Calculated results with some random noise added

approximate HSE gives a defect pair of substitutional N on the O site and substitutional N on the O site (NO–NO) in tetragonal GeO$_{2}$ a binding energy (positive if they attract) (N_O(0) + N_O(+2) → N_O–N_O(+2)) of 2.16 eV.
approximate HSE predicts that Al on Hf's site next to N on O's site in monoclinic HfO2 in P21/c has a binding energy (positive if they attract) (between neutral defects) of 1.69 eV.
approximate HSE gives migration of the Zr interstitial in wurtzite ZnO in P6$_{3}$mc (+4 charge state) (remark: In r2SCAN another form that isn't compact lies up to 0.4 eV below the one that the barrier counts from) a migration barrier (within the (0 0 1) plane) of 1.82 eV.
approximate HSE predicts that a defect pair of substitutional O on the F site and substitutional Y on the Ca site (OF–YCa) in fluorite CaF$_{2}$ has a binding energy (positive if they attract) (O_F(-1) + Y_Ca(+1) → O_F–Y_Ca(0)) of 1.1 eV.
approximate HSE gives a defect pair of substitutional Be on the B site and a B vacancy (BeB–VB) in h-BN in P6$_{3}$/mmc (remark: Be_B–v_B(0) can rearrange into a lower defect; Be_B–v_B(0) has rearranged away from the named sites; Be_B–v_B can rearrange into a lower defect) a transition level below conduction band (0/-1) of 3.33 eV.
approximate HSE gives a defect pair of substitutional As on the Si site and substitutional As on the Si site (AsSi–AsSi) in zinc-blende Si$_{0.5}$Ge$_{0.5}$ (compositionally ordered alloy) (remark: As_Si–As_Si can rearrange into a lower defect) a binding energy (positive if they attract) (between neutral defects) of 0.02 eV.
approximate r²SCAN predicts that migration of the B interstitial in fcc Au in Fm$\bar{3}$m has a migration barrier (in all three dimensions) of 0.36 eV.
approximate r²SCAN gives migration of the C$_\text{O}$–V$_\text{O}$ pair in rutile SnO$_{2}$ in P4$_{2}$/mnm (neutral, unpaired electrons: 2) (remark: At the lowest form or the saddle a carrier is only weakly bound, and spreads over much of the supercell) a migration barrier (along [0 0 1]) of 2.14 eV.